Sr7Zn3S9O (space group C2/m, monoclinic); ML-r²SCAN+rVV10 (remark: without LO-TO splitting); highest-frequency Γ mode without LO–TO splitting: 427 1/cm
Ga4GeSe4 (space group I-4, tetragonal); ML-HSEsol (remark: without LO-TO splitting); highest-frequency Γ mode without LO–TO splitting: 288 1/cm
praseodymium oxide bromide (PrOBr) (space group P4/nmm, tetragonal); ML-r²SCAN (remark: without LO-TO splitting); highest-frequency Γ mode without LO–TO splitting: 485 1/cm
Li6VBr8 (space group Fm-3m); ML-r²SCAN+U (remark: without LO-TO splitting); highest-frequency Γ mode without LO–TO splitting: 323 1/cm
silver vanadium oxide (Ag2V4O11) (space group C2/m, monoclinic); ML-r²SCAN (remark: without LO-TO splitting); highest-frequency Γ mode without LO–TO splitting: 1011 1/cm
Sr4PtO6 (space group R-3c, rhombohedral); ML-r²SCAN0 (remark: without LO-TO splitting); highest-frequency Γ mode without LO–TO splitting: 584 1/cm
TaSbO4 (space group Pnna, orthorhombic); ML-HSE06 (remark: without LO-TO splitting); highest-frequency Γ mode without LO–TO splitting: 954 1/cm
Na2Hf3O6(O2) (space group P21/m); ML-r²SCAN0 (remark: without LO-TO splitting); highest-frequency Γ mode without LO–TO splitting: 992 1/cm
AuInSnS3 (space group Fdd2, orthorhombic); ML-r²SCAN+rVV10 (remark: without LO-TO splitting); highest-frequency Γ mode without LO–TO splitting: 338 1/cm
GaBiTeO6 (space group R-3, rhombohedral); ML-r²SCAN (remark: without LO-TO splitting); highest-frequency Γ mode without LO–TO splitting: 710 1/cm
Mg2Al3HSeO9 (space group P4/m, tetragonal); ML-r²SCAN (remark: without LO-TO splitting); highest-frequency Γ mode without LO–TO splitting: 2551 1/cm
VSn2 (space group Cmcm, orthorhombic); ML-r²SCAN (remark: without LO-TO splitting); highest-frequency Γ mode without LO–TO splitting: 241 1/cm
CdI2 (space group P63mc); ML-r²SCAN+rVV10 (remark: without LO-TO splitting); highest-frequency Γ mode without LO–TO splitting: 150 1/cm
BaCaTe2As4 (space group I-42m); ML-r²SCAN (remark: without LO-TO splitting); highest-frequency Γ mode without LO–TO splitting: 221 1/cm
Al5Si3O12 (space group Cc, monoclinic); ML-r²SCAN+U (remark: without LO-TO splitting); highest-frequency Γ mode without LO–TO splitting: 1072 1/cm
Sc2TeSe (space group P-6m2, hexagonal); ML-r²SCAN+rVV10 (remark: without LO-TO splitting); highest-frequency Γ mode without LO–TO splitting: 252 1/cm
Rb4AsCl3 (space group P21); ML-r²SCAN+rVV10 (remark: without LO-TO splitting); highest-frequency Γ mode without LO–TO splitting: 218 1/cm
Fe(SCAs)2 (space group C2/m, monoclinic); ML-r²SCAN+rVV10 (remark: without LO-TO splitting); highest-frequency Γ mode without LO–TO splitting: 1537 1/cm
AcSbSe3 (space group P21/m, monoclinic); ML-r²SCAN+rVV10 (remark: without LO-TO splitting); highest-frequency Γ mode without LO–TO splitting: 203 1/cm
NaBiFeNbO6 (space group P21/c, monoclinic); ML-r²SCAN+U (remark: without LO-TO splitting); highest-frequency Γ mode without LO–TO splitting: 811 1/cm
Sr3MnSn3BiS9 (space group C2/c, monoclinic); ML-r²SCAN (remark: without LO-TO splitting); highest-frequency Γ mode without LO–TO splitting: 294 1/cm
Rb4Na2CePtF12 (space group I4/m); ML-r²SCAN+U (remark: without LO-TO splitting); highest-frequency Γ mode without LO–TO splitting: 526 1/cm
Cu2ZnSiSe3S (space group Cm, monoclinic); ML-r²SCANh (remark: without LO-TO splitting); highest-frequency Γ mode without LO–TO splitting: 462 1/cm
ZrCu3 (space group I-42d); ML-r²SCAN (remark: without LO-TO splitting); highest-frequency Γ mode without LO–TO splitting: 248 1/cm